Surrogate-model predictions for real and hypothetical materials (not simulated directly)

Q: What does ML-r2SCAN+rVV10 give for amorphous Nb70Ge30 oxide (remark: a learned potential made the glass)?
A: The elastic modulus (E) is 59 GPa.

Task: estimate the ML-r2SCAN+rVV10 result for amorphous Ti51Fe30Ga19 oxide (remark: a learned potential made the glass).
Answer: elastic modulus (E) 113 GPa

Task: estimate the ML-HSE06 result for ordered Hf0.5Zr0.5O2 [I-4m2, #119].
Answer: high-frequency dielectric constant ε∞ 3.7

Q: What does ML-PBEsol give for Al5Cr3Ni2Ge5 [Fdd2]?
A: The bulk resistivity at room temperature is 103 uOhm cm.

Task: estimate the ML-r2SCAN result for Mo alloyed with Ni (T = 500 K).
Answer: Gibbs energy of GB segregation -1.2 eV

Q: What does ML-r2SCAN give for SrLa3Zr4Al6Pt2 [P-4m2]?
A: The predicted energy gap is 0.0 eV.

Task: estimate the ML-r2SCAN with HSE06 band edges result for a Pt5Ga3 contact on ZnO(10-10) (remark: this method failed a lab check).
Answer: electron Schottky barrier 0.0 eV

Q: What does ML-r2SCAN give for an amorphous SiO2–HfO2 dielectric stack incorporating a layer of Ac–Cs–O with cation fractions of 75% Ac and 25% Cs (remark: a learned potential made the glass; this method failed a lab check; the HfO2 is largely crystalline)?
A: The Vth shift is -0.90 V.

Q: What does ML-r2SCAN+rVV10 give for BaZn2N2(0001) (P-3m1) covered by hexagonal AlB2(10-11) (remark: this method failed a lab check)?
A: The ideal work of separation (W_sep) is 1.7 J/m².

Task: estimate the ML-RPBE result for the (11-20) face of ordered YSbTe1.5Se1.5 [R3m, #160].
Answer: E_ads of OH (RPBE) -0.4 eV

Task: estimate the ML-r2SCAN result for Ce1 H1 Hg2 N9 Na4 Re2 [P2_1, #4].
Answer: E_f -0.4 eV per atom

Q: What does ML-r2SCAN give for the (100) face of platinum diarsenide (PtAs2) [Pbca, #61]?
A: The F adsorption energy (r2SCAN) is -0.1 eV.

Task: estimate the ML-r2SCAN result for Ge2 Ni24 P2 Pd1 Pt4 [I-4m2, #119].
Answer: modulus of elasticity in shear 82 GPa

Q: What does ML-r2SCAN on a learned potential's paths give for Mo migration by the interstitial mechanism in TaVMoFe [F-43m] (path: the easiest)?
A: The migration barrier is 0.5 eV.

Task: estimate the ML-HSE06 result for the (011) surface of BSeS [F222] (from the bulk band edges).
Answer: VBM depth below vacuum 6.2 eV

Q: What does ML-HSE06 give for ordered K0.75Rb0.25BrO3 [R-3m, #166]?
A: The predicted energy gap is 5.6 eV.